# ML estimates for materials that may not exist

K2Ca4USi4O16 (space group P-1) | ML-DFT (r2SCAN) | lattice contribution to the thermal conductivity at 300 K (directional average, single isotope per element, r2SCAN + BTE) 1.73 W/(m K)
RhZn2GaTe4 (space group I-42m) | ML-DFT (r2SCAN) | lattice contribution to the thermal conductivity at 300 K (directional average, single isotope per element, r2SCAN + BTE) 7.4 W/(m K)
Li2CaSi2O6 (space group P2_1) | ML-DFT (r2SCAN) | lattice contribution to the thermal conductivity at 300 K (directional average, single isotope per element, r2SCAN + BTE) 4.0 W/(m K)
GdVO4 (space group I4_1/amd), temp. 300 K | ML-DFT (r2SCAN) | isotopically pure lattice thermal conductivity 8.2 W/(m K)
Cs2Ga2H3F11 (space group P-1), temperature: 300 | ML-DFT (r2SCAN) | lattice contribution to the thermal conductivity at 300 K (directional average, single isotope per element, r2SCAN + BTE) 0.82 W/(m K)
Mg2TlPtO6 (space group P1), at 300 K | ML-r²SCAN+U | isotopically pure lattice thermal conductivity 6.5 W/(m K)
BSeBr (space group P3m1), at 300 K | ML-r²SCAN+rVV10 | isotopically pure lattice thermal conductivity 13.2 W/(m K)
BaCu2O4 (space group I4_1/a), temp. 300 K | ML-DFT (r2SCAN) | isotopically pure lattice thermal conductivity 8.5 W/(m K)